These calculated values have been blurred a little, so none is exact

According to approximate HSE06, C on Si's site next to a vacancy of N in β-Si3N4 (remark: C_Si–v_N(-3) can rearrange into a lower defect; C_Si–v_N can rearrange into a lower defect) has a binding energy for C_Si(-2) + v_N(-1) → C_Si–v_N(-3) of 1.86 eV.